Properties predicted by machine learning for real and hypothetical materials (not first-principles results):

Calculations on glassy Hf₀.₄₅Al₀.₁₉Y₀.₁₈La₀.₁₈O₁.₁₇N₀.₃₇ with ML-r2SCAN with HSE06's shift (remark: a learned potential made the glass; this method failed a lab check) yield an estimated Tauc gap of 3.9 eV. With ML-HSE06 + spin-orbit coupling, we obtain for the GaSb/In₀.₀₆₂₅Al₀.₅₆₂₅Ga₀.₃₇₅Sb interface grown on In₀.₃₇₅Al₀.₆₂₅As(001) (remark: this method failed a lab check) a hole barrier from the first layer into the second of 0.2 eV.